Every entry in this file is a machine-learned estimate of what the listed functional would return, not a calculated or measured result. Some random noise has been added.

The surrogate DFT-HSE06 result for the binding energy (positive if they attract) (between neutral defects) of a defect pair of a missing Sb atom and substitutional C on the Ga site in zinc-blende GaSb (F-43m, no. 216) is 1.0 eV.
For a B–Hf defect pair (B<sub>i</sub>–Hf<sub>i</sub>) in diamond cubic silicon (Fd-3m), the binding energy (positive if they attract) (between neutral defects) at the surrogate DFT-HSE06 level of theory is 2.1 eV.
Surrogate DFT-HSE06 | the $\mathrm{F_{i}}$-$\mathrm{Nb_{i}}$ associate in diamond cubic silicon | association energy for neutral defects (positive if bound) | 1.3 eV
With the surrogate DFT-HSE06 functional, the binding energy of the complex for neutral defects (> 0 is attractive) for a defect pair of the Cl interstitial and the Ag interstitial in cubic zinc sulfide works out to 3.19 eV.
With surrogate DFT-r2SCAN, the relaxed work of separation for an interface holding 2.3 atoms/nm² of Cl between Al₃Sc(111) and VSi-terminated A15-structured V₃Si(001) (remark: not checked against measurements) is about 1.32 J m⁻².
